# Neural-network predictions for known or invented materials

* Nd2MnGaO6 (neodymium manganese gallium oxide) (space group P-421m), Nd-site Fe, in the growth limit that most favours this defect: ML-r²SCAN with HSE06 band edges (remark: further charges may be stable) defect formation energy of the -1 charge state for E_F at the valence band edge 3.53 eV
* NaMg₂AlTe₄ (space group No. 121), H interstitial (Hᵢ), Δμ at the growth limit of lowest defect ΔH_f: ML-r²SCAN+rVV10 with HSE06 band edges (remark: further charges may be stable) defect formation energy of the -1 charge state for E_F at the valence band edge 3.20 eV
* Aurivillius-phase Bi₂W₂O₉ (space group No. 60), Nb at the W position (Nb(W)), Δμ at the growth limit of lowest defect ΔH_f: ML-r²SCAN with HSE06 band edges (remark: further charges may be stable) defect formation energy of the -1 charge state for E_F at the valence band edge 2.62 eV
* Cd₃BeSe₄ (space group No. 215), Li at the Cd position (Li(Cd)), Δμ at the growth limit of lowest defect ΔH_f: ML-r²SCAN+rVV10 with HSE06 band edges (remark: further charges may be stable) defect formation energy of the -1 charge state for E_F at the valence band edge 1.17 eV
* ordered Mg₀.₇₅Cd₀.₂₅Te (space group No. 215), Mo at the Mg position (Mo(Mg)), Δμ at the growth limit of lowest defect ΔH_f: ML-r²SCAN+rVV10 with HSE06 band edges (remark: further charges may be stable) defect formation energy of the -1 charge state for E_F at the valence band edge 4.44 eV
* Be₂Si₂AsP₃ (space group No. 5), Nb at the Si position (Nb(Si)), Δμ at the growth limit of lowest defect ΔH_f: ML-r²SCAN with HSE06 band edges (remark: further charges may be stable) defect formation energy of the -1 charge state for E_F at the valence band edge 4.12 eV
* Na₂BiNpSe₄ (space group No. 10), O at the Bi position (O(Bi)), Δμ at the growth limit of lowest defect ΔH_f: ML-r²SCAN+rVV10 with HSE06 band edges (remark: further charges may be stable) defect formation energy of the -1 charge state for E_F at the valence band edge 2.64 eV
* ordered CaSe₀.₂S₀.₈ (space group No. 12), N at the Se position (N(Se)), Δμ at the growth limit of lowest defect ΔH_f: ML-r²SCAN with HSE06 band edges (remark: further charges may be stable) defect formation energy of the -1 charge state for E_F at the valence band edge 3.02 eV
* NbSe₅ (space group No. 5), F at the Se position (F(Se)), Δμ at the growth limit of lowest defect ΔH_f: ML-r²SCAN+rVV10 with HSE06 band edges (remark: further charges may be stable) defect formation energy of the -1 charge state for E_F at the valence band edge 1.66 eV
* GaSe (space group P-6m2), interstitial H, in the growth that favours it most: ML-r²SCAN+rVV10 with HSE06 band edges (remark: further charges may be stable) defect formation energy of the -1 charge state for E_F at the valence band edge 2.66 eV
* HgGa₄P₄Te (space group No. 160), P antisite on the Te site (P(Te)), Δμ at the growth limit of lowest defect ΔH_f: ML-r²SCAN with HSE06 band edges (remark: further charges may be stable) defect formation energy of the -1 charge state for E_F at the valence band edge 0.81 eV
* C₈H₈ClNO₆ (space group No. 5), N vacancy defect (Vac(N)), Δμ at the growth limit of lowest defect ΔH_f: ML-r²SCAN with HSE06 band edges (remark: further charges may be stable) defect formation energy of the -1 charge state for E_F at the valence band edge 5.48 eV
* Fe₄GeO₈ (space group No. 12), O self-interstitial (Oᵢ), Δμ at the growth limit of lowest defect ΔH_f: ML-r²SCAN with HSE06 band edges (remark: further charges may be stable) defect formation energy of the -1 charge state for E_F at the valence band edge 5.03 eV
* BaSmSc₂AgS₆ (space group No. 15), Y at the Ba position (Y(Ba)), Δμ at the growth limit of lowest defect ΔH_f: ML-r²SCAN with HSE06 band edges (remark: further charges may be stable) defect formation energy of the -1 charge state for E_F at the valence band edge 4.08 eV
* Mg4Bi2O (space group I4/mmm), Mg vacancy, in the growth that favours it most: ML-r²SCAN+rVV10 with HSE06 band edges (remark: further charges may be stable) defect formation energy of the -1 charge state for E_F at the valence band edge 1.06 eV
* Cu₂InBSe₄ (space group No. 121), S at the Se position (S(Se)), Δμ at the growth limit of lowest defect ΔH_f: ML-r²SCAN+rVV10 with HSE06 band edges (remark: further charges may be stable) defect formation energy of the -1 charge state for E_F at the valence band edge 2.20 eV